# Values estimated by a neural network (not calculations)

1. Ca2Ni12As7 in P-6: ML-r²SCAN bulk over shear modulus 3.2
2. NiPt$_2$Rh$_{12}$ in P6$_3$: ML-r²SCAN lead of parallel spins over the best other order 9 meV per magnetic atom
3. Ag$_3$BF$_6$ in Pna2$_1$: ML-r2SCAN shifted to the HSE06 gap Abbe number 39
4. CoIr in Pm$\bar{3}$m: ML-r2SCAN+rVV10 cohesive energy 6.1 eV/atom
5. C$_5$H$_5$PbS$_4$ in P1: ML-r2SCAN+rVV10 shifted to the HSE06 gap birefringence at 589 nm 0.4
6. BaIrGa$_3$ in P$\bar{1}$: ML-r²SCAN sunlight absorbed by an opaque piece 50 %
7. Cd2Nb2O7 in Fd-3m: ML-DD-r2SCANH with spin-orbit coupling excess of the least direct gap over the band gap by DD-r2SCANH 0.32 eV
8. a-Sn$_{0.56}$B$_{0.19}$Zn$_{0.18}$Mg$_{0.07}$O$_{1.66}$: ML-r2SCAN+rVV10 (remark: a learned potential made the glass) mean coordination of the cations 5.2
9. Ag$_2$CaZrSe$_4$ in P2/m: ML-r2SCAN+rVV10 distance to the next conduction band 0.7 eV
10. K$_2$BaSb$_2$O$_7$ in P1: ML-r2SCAN + spin-orbit coupling r2SCAN gap with the coupling 2.5 eV
11. Ti6CP2 in C2/m: ML-r²SCAN rms Fermi velocity 2.7 ×10⁵ m/s
12. Pd$_5$RuZr in P4/mmm: ML-r²SCAN cohesive energy with spin-orbit coupling 5.0 eV/atom
13. a-Zr$_{0.68}$Ta$_{0.32}$O$_{2.16}$: ML-r2SCAN+rVV10 (remark: a learned potential made the glass) mean coordination of the cations 6.4
14. NiCo$_4$ in R$\bar{3}$m: ML-r²SCAN largest atomic moment 2.1 μB
15. Zn$_5$Se$_4$O in R3m: ML-r²SCAN highest polar longitudinal frequency 463 cm-1
16. ZrBe$_{13}$ in Fm$\bar{3}$c: ML-r²SCAN Poisson ratio 0.10